Machine-learning estimates, not calculations

ML-estimated HSE gives B on Ga's site next to interstitial Fe in wurtzite GaN (P63mc) (remark: shallow levels aren't counted) a (+/0) charge transition level above the VBM of 2.72 eV.

ML-estimated HSE gives the (Ge_Al–F_O) defect complex in theta-aluminum(III) oxide (C2/m, No. 12) a pairing energy ((F_O–Ge_Al)²⁻ formed from F_O⁻ + Ge_Al⁻, positive if bound) of 1.29 eV.

ML-estimated HSE gives the (In_Zr–Cl_O) defect complex in monoclinic zirconium(IV) oxide a pairing energy ((Cl_O–In_Zr)²⁺ formed from Cl_O³⁺ + In_Zr⁻, positive if bound) of 1.27 eV.

ML-estimated HSE predicts that Zr on Si's site next to interstitial Be in alpha-quartz SiO2 (P3221) has a pairing energy ((Zr_Si–Beᵢ)⁻ formed from Zr_Si⁻ + Beᵢ⁰, positive if bound) of 0.63 eV.

ML-predicted HSE predicts that Al on Ti's site next to interstitial Cr in rutile TiO2 (P42/mnm) (remark: shallow levels aren't counted) has a (2+/+) charge transition level above the VBM of 1.78 eV.

surrogate HSE gives the (Niᵢ–Liᵢ) defect complex in diamond cubic elemental silicon (Fd3̄m, No. 227) a pairing energy (Fermi energy at the valence band edge, positive if bound) of 0.08 eV.

estimated HSE predicts that the (Clᵢ–N_O) defect complex in cubic scandium sesquioxide (Ia3̄, No. 206) has a pairing energy ((N_O–Clᵢ)⁴⁺ formed from N_O³⁺ + Clᵢ⁺, positive if bound) of 0.5 eV.

ML-predicted HSE gives the (Crᵢ–C_O) defect complex in beta-gallium sesquioxide (C2/m, No. 12) a pairing energy ((C_O–Crᵢ)⁺ formed from C_O⁰ + Crᵢ⁺, positive if bound) of 1.06 eV.

ML-predicted HSE gives the (Lu_W–Hf_W) defect complex in 2H-tungsten(IV) selenide a pairing energy ((Hf_W–Lu_W)⁻ formed from Hf_W⁻ + Lu_W⁰, positive if bound) of 0.75 eV.

ML-estimated HSE gives Cl on Si's site next to Ti on Si's site in 4H-SiC (P63mc) a pairing energy ((Cl_Si–Ti_Si)⁻ formed from Cl_Si⁻ + Ti_Si⁰, positive if bound) of 0.67 eV.

surrogate HSE gives Ta on Zr's site next to interstitial Li in HfZrO4 (Pc) (an ordered alloy) a pairing energy ((Ta_Zr–Liᵢ)⁺ formed from Ta_Zr⁰ + Liᵢ⁺, positive if bound) of 0.15 eV.

estimated HSE predicts that Cu migration by the interstitial mechanism in MgO (Fm-3m) (rock-salt, charge -1) has a migration barrier of 0.73 eV.